Surrogate-model predictions

CuAu (001) [P4/mmm] grown on LaZn$_5$ (10$\bar{1}$0) [P6/mmm] / ML-r2SCAN+rVV10 / interface separation energy: 3.16 J m-2
Yb (100) [Fm$\bar{3}$m] grown on Rb$_2$HgO$_2$ (001) [I4/mmm] / ML-r2SCAN+rVV10 (remark: this method failed a lab check: work of separation) / interface separation energy: 0.43 J m-2
CuSe$_2$ (101) [Pnnm] grown on GaP (100) [F$\bar{4}$3m] / ML-r2SCAN+rVV10 (remark: this method failed a lab check: work of separation) / interface separation energy: 0.78 J m-2
Sr$_2$TiO$_4$ (110) [I4/mmm] grown on AgAuF$_4$ (101) [I4/mcm] / ML-r2SCAN+rVV10 / interface separation energy: 0.99 J m-2
Mo (110) [Im$\bar{3}$m] grown on InGaP$_2$ (100) [P$\bar{4}$m2] [zincblende (110)] / ML-r2SCAN+rVV10 (remark: this method failed a lab check: work of separation) / interface separation energy: 2.96 J m-2
BaO (110)–Ba (110) interface / ML-r2SCAN+rVV10 (remark: this method failed a lab check: a work of adhesion's change between two substrates) / work of interfacial separation per unit area: 0.87 J m-2
Co$_2$FeAl (100) [Fm$\bar{3}$m] grown on Ba$_3$Nb$_2$O$_8$ (01$\bar{1}$2) [R$\bar{3}$m] / ML-r2SCAN+rVV10 (remark: this method failed a lab check: work of separation) / interface separation energy: 0.95 J m-2
Os (0001) [P6$_3$/mmc] grown on ZnO (11$\bar{2}$0) [P6$_3$mc] / ML-r2SCAN+rVV10 (remark: this method failed a lab check: work of separation) / interface separation energy: 2.02 J m-2
Ta$_2$N (10$\bar{1}$0) [P$\bar{3}$1m] grown on LaSb (100) [Fm$\bar{3}$m] / ML-r2SCAN+rVV10 / interface separation energy: 2.02 J m-2
Fm-3m Au(100) on P6/mmm AlB2(0001) / ML-r2SCAN+rVV10 / interface separation energy: 3.28 J m-2
LaCuOS (102) [P4/nmm] grown on GaAs (100) [F$\bar{4}$3m] / ML-r2SCAN+rVV10 / interface separation energy: 0.98 J m-2
Ti$_3$O (0001) [P$\bar{3}$1c] grown on V$_2$AlC (0001) [P6$_3$/mmc] / ML-r2SCAN+rVV10 / interface separation energy: 5.33 J m-2
C2/c Pd5B2(100) on Pm-3m LuPd(111) / ML-r2SCAN+rVV10 / interface separation energy: 3.81 J m-2
HfSi$_2$ (010) [Cmcm] grown on Nb$_3$Au (100) [Pm$\bar{3}$n] / ML-r2SCAN+rVV10 / interface separation energy: 4.79 J m-2
Pnnm CrB4(100) on Pnma PtSi(100) / ML-r2SCAN+rVV10 / interface separation energy: 3.75 J m-2
Ta (110) [Im$\bar{3}$m] grown on Bi$_2$SiO$_5$ (110) [Cmc2$_1$] / ML-r2SCAN+rVV10 (remark: this method failed a lab check: work of separation) / interface separation energy: 2.67 J m-2
I4/m Ti5Se4(110) on Pm-3m HoTl(111) / ML-r2SCAN+rVV10 / interface separation energy: 1.37 J m-2
LaSn$_3$ (111) [Pm$\bar{3}$m] grown on ZrPtGe (001) [Pnma] / ML-r2SCAN+rVV10 / interface separation energy: 2.36 J m-2
ScAlN$_2$ (110) [Pmc2$_1$] [wurtzite (10-10)] grown on InGaP$_2$ (100) [P$\bar{4}$m2] [zincblende (110)] / ML-r2SCAN+rVV10 / interface separation energy: 1.04 J m-2
Po (100) [Pm$\bar{3}$m] grown on CrBr$_3$ (0001) [R$\bar{3}$] / ML-r2SCAN+rVV10 (remark: this method failed a lab check: work of separation) / interface separation energy: 0.37 J m-2
NbAu$_2$ (11$\bar{2}$0) [P6/mmm] grown on Fe$_2$B (211) [I4/mcm] / ML-r2SCAN+rVV10 / interface separation energy: 3.9 J m-2
Pd (111) [Fm$\bar{3}$m] grown on Y$_5$Si$_3$ (0001) [P6$_3$/mcm] / ML-r2SCAN+rVV10 / interface separation energy: 3.81 J m-2
GaSb (110) [F$\bar{4}$3m] grown on Zn$_2$SnO$_4$ (100) [Imma] [spinel (110)] / ML-r2SCAN+rVV10 / interface separation energy: 1.12 J m-2
I4/mcm Zr2Si(001) on Fd-3m ScNi2(100) / ML-r2SCAN+rVV10 / interface separation energy: 4.03 J m-2
CoCr$_2$O$_4$ (110) [Fd$\bar{3}$m] grown on SrN$_6$ (011) [Fddd] / ML-r2SCAN+rVV10 / interface separation energy: 1.19 J m-2
Mg (0001) [P6$_3$/mmc] grown on SrPd$_5$ (10$\bar{1}$0) [P6/mmm] / ML-r2SCAN+rVV10 / interface separation energy: 3.38 J m-2
Ni$_3$C (01$\bar{1}$2) [R$\bar{3}$c] grown on Ti$_2$O$_3$ (0001) [R$\bar{3}$c] / ML-r2SCAN+rVV10 / interface separation energy: 3.24 J m-2
YScO$_3$ (001) [Pnma] grown on DyNiSb (110) [F$\bar{4}$3m] / ML-r2SCAN+rVV10 / interface separation energy: 1.43 J m-2
Ni$_2$Ge (100) [Pnma] grown on TbAs (100) [Fm$\bar{3}$m] / ML-r2SCAN+rVV10 / interface separation energy: 1.68 J m-2
CoGe$_2$ (111) [Cmce] grown on BeTe (110) [F$\bar{4}$3m] / ML-r2SCAN+rVV10 (remark: this method failed a lab check: work of separation) / interface separation energy: 0.72 J m-2
Cmcm ZrSi(111) on Pnma FeB(110) / ML-r2SCAN+rVV10 / interface separation energy: 3.14 J m-2
Ta$_2$AlC (0001) [P6$_3$/mmc] grown on Pd$_7$Se$_4$ (110) [P2$_1$2$_1$2] / ML-r2SCAN+rVV10 / interface separation energy: 4.19 J m-2